Estimates, from a fitted model

# ML-estimated work function [eV]; ML-estimated average volume per atom [Å³]; ML-estimated enthalpy of formation [eV/atom]
EuPtSe3: 4.81 23 -1.11
LiB6: 4.06 8.0 -0.25
FeTi4S4O4N6: 4.98 16.7 -1.25
EuScBiO4: 3.74 14.8 -2.89
Sb2Ge2S: 4.75 26 -0.15
Sn2AgBr5: 4.89 30 -0.76
Cd0.15Mg0.85Te: 4.95 33 -0.98
TaInS4: 5.28 22 -0.90
CsS2: 3.66 34 -0.86
P6Sr: 4.25 22 -0.43
Y0.25Er0.75Al3C3: 3.23 12.4 -0.50
GdRh0.92Pd0.08: 3.37 20 -0.75
RhSi2: 4.83 14.7 -0.50
P5Si4: 5.08 19.2 -0.23
V4.77Te0.8S3.2: 4.08 15.4 -0.93
Cr0.7684Sb0.1356Ta4S8 (P6_3/mmc): 4.88 18.2 -1.19
LaAg0.7Au0.3Sb2 (P4/nmm): 4.14 26 -0.80
ZrRb2I6: 4.62 43 -1.41
NaSbMn2Se6: 4.78 24 -0.59
CuSe2I6: 5.17 36 -0.05
Li2SiCl6: 5.38 22 -1.74
Li2As29: 4.77 23 -0.05
W2MgYb2Se8: 4.71 23 -1.15
GeC: 5.09 11.9 0.12
F: 6.54 15.2 -0.22
Na1.99K0.01O2: 4.00 12.6 -1.34
Ca2NBr: 3.07 20 -1.65
ZrPt5: 5.28 15.9 -0.64
SnZn2Nd2Cs2Te7: 3.58 36 -1.10
SnNb2S4: 4.45 21 -1.08
AgBiAs2Te6 (P-31c): 5.12 30 -0.09